| Compound | Symmetry | Functional | Unscreened plasma frequency [eV] |
|---|---|---|---|
| Ti5VN3 | I212121 | ML-r2SCAN meta-GGA | 2.40 |